# Values estimated by a neural network for known or invented materials

We ran ML-r2SCAN meta-GGA on Ba3TiAlIn3Sn3 [Imm2] and found that its plasma energy ħω_p is 2.02 eV. We ran ML-r2SCAN meta-GGA on SrGa2H2 [P-3m1] and found that its plasma energy ħω_p is 1.28 eV. When the magnesium silver arsenide Mg5Ag6As [No. 71] is calculated with ML-r2SCAN meta-GGA, the plasma energy ħω_p is 4.99 eV. When the yttrium copper boride Y3Cu5B2 [No. 127] is calculated with ML-r2SCAN meta-GGA, the plasma energy ħω_p is 3.23 eV. We ran ML-r²SCAN+rVV10 on Ba5La5Se3O6 [No. 131] and found that its plasma energy ħω_p is 2.45 eV. When the aluminum iron nickel carbide Al2FeNi3C2 [No. 2] is calculated with ML-r2SCAN meta-GGA, the plasma energy ħω_p is 2.49 eV. We ran ML-r2SCAN meta-GGA on the manganese rhodium chromium selenide MnRhCrSe4 [No. 8] and found that its plasma energy ħω_p is 1.31 eV. We ran ML-r2SCAN meta-GGA on SmNi14Ru [P4/mmm] and found that its plasma energy ħω_p is 3.30 eV. We ran ML-r2SCAN meta-GGA on BaMg3In3 [R-3m] and found that its plasma energy ħω_p is 3.79 eV. We ran ML-r²SCAN+rVV10 on SiMg3Se4 [No. 139] and found that its plasma energy ħω_p is 1.65 eV. When the Sr-Ir-Au-Al compound Sr2IrAuAl4 [No. 38] is calculated with ML-r2SCAN meta-GGA, the plasma energy ħω_p is 3.98 eV. When Sr5Si2As6 [No. 55] is calculated with ML-r²SCAN+rVV10, the plasma energy ħω_p is 0.58 eV. We ran ML-r2SCAN meta-GGA on the calcium cobalt nickel silicide CaCoNiSi2 [No. 119] and found that its plasma energy ħω_p is 4.18 eV. We ran ML-r2SCAN meta-GGA on Ca3Fe4Sn13 [Pm-3n] and found that its plasma energy ħω_p is 2.09 eV. We ran ML-r2SCAN meta-GGA on SbAu4Mg2 [P-3m1] and found that its plasma energy ħω_p is 5.50 eV. We ran ML-r²SCAN, from the Fermi surface on AlTa2C2 [R-3m] and found that its direction-averaged plasma frequency is 4.54 eV.